Surrogate-model predictions

surrogate r2SCAN+rVV10 gives I4/mmm In(001)/P6̄m2 WC(101̄1) an interface separation energy of 2.4 J/m2.

surrogate r2SCAN+rVV10 predicts that R3̄m Cs₂O(0001)/I4/mmm Ca₂ZnN₂(001) has an interface separation energy of 0.3 J/m2.

surrogate r2SCAN+rVV10 gives P63/mmc Cd(10-11) on P-3m1 Sb2Te(0001) an interface separation energy of 0.6 J/m2.

surrogate r2SCAN+rVV10 gives P-43m Cu3TaS4(110) on R-3c Ga2O3(01-12) an interface separation energy of 0.7 J/m2.

surrogate r2SCAN+rVV10 predicts that P42/mnm MoO2(100) on Cmc21 Si2N2O(110) (remark: this method failed a lab check: work of separation) has an interface separation energy of 2.9 J/m2.

surrogate r2SCAN+rVV10 gives Pm3̄m TiRe(110)/I4/mcm Ta₂Si(211) an interface separation energy of 5.5 J/m2.

surrogate r2SCAN+rVV10 predicts that Tl(0001) on top of Y-terminated YB₂(112̄1) (aluminium diboride structure) (remark: this method has passed no lab check, and failed one on pairs that react) has a work of interfacial separation per unit area of 1.3 J/m2.

surrogate r2SCAN+rVV10 predicts that I4/mmm Sr2ZnN2(001) on R-3m RbTmS2(0001) has an interface separation energy of 0.2 J/m2.

surrogate r2SCAN+rVV10 predicts that Im3̄m Fe(110)/Fd3̄m ScNi₂(111) has an interface separation energy of 4.3 J/m2.

surrogate r2SCAN+rVV10 predicts that I4/mcm Nb₅Ge₃(101)/Im3̄m Li(110) has an interface separation energy of 2 J/m2.

surrogate r2SCAN+rVV10 predicts that Pnma GeSe(100) on Fm-3m BaS(100) has an interface separation energy of 0.5 J/m2.

surrogate r2SCAN+rVV10 predicts that Cmcm Y₃Ge₄(001)/R3̄m LaCuO₂(112̄0) (remark: this method failed a lab check: work of separation) has an interface separation energy of 1.3 J/m2.

surrogate r2SCAN+rVV10 gives Fm3̄m Rh₂P(100)/Pm3̄n Cr₃Si(100) an interface separation energy of 5 J/m2.

surrogate r2SCAN+rVV10 gives Fm3̄m Co₂FeAl(111)/Fd3̄m NdMg₂(111) an interface separation energy of 3.1 J/m2.

surrogate r2SCAN+rVV10 predicts that Im3̄m Fe(100)/Fm3̄m NiO(100) (remark: this method failed a lab check: work of separation) has an interface separation energy of 2.6 J/m2.

surrogate r2SCAN+rVV10 predicts that F-43m ZnS(110) on F-43m ScPdSb(100) has an interface separation energy of 0.8 J/m2.

surrogate r2SCAN+rVV10 predicts that P63/mmc VP(10-10) on I-42d SiO2(001) (remark: this method failed a lab check: work of separation) has an interface separation energy of 1.5 J/m2.

surrogate r2SCAN+rVV10 predicts that P6₃/mmc PdTe(101̄0)/P6₃/mmc VP(101̄0) has an interface separation energy of 1.1 J/m2.

surrogate r2SCAN+rVV10 gives P4/mmm CoPt(001)/Pm3̄m KTaO₃(100) (remark: this method failed a lab check: work of separation) an interface separation energy of 0.4 J/m2.

surrogate r2SCAN+rVV10 gives Pm3̄m ThRh₃(111)/R3̄ MnTiO₃(0001) (remark: this method failed a lab check: work of separation) an interface separation energy of 1.8 J/m2.

surrogate r2SCAN+rVV10 gives Fm3̄m Al(111)/P6₃/mmc LiO(101̄0) (remark: this method failed a lab check: work of separation) an interface separation energy of 0.8 J/m2.

surrogate r2SCAN+rVV10 predicts that P6₃/mmc Ti₂GaC(0001)/P6₃/mmc Ti₂AlN(0001) has an interface separation energy of 5 J/m2.

surrogate r2SCAN+rVV10 gives P6/mmm YCo₅(0001)/R3̄c Ti₂O₃(0001) an interface separation energy of 2.7 J/m2.

surrogate r2SCAN+rVV10 predicts that Pm3̄m Ni₃Si(111)/Im3̄m Li(111) has an interface separation energy of 2.2 J/m2.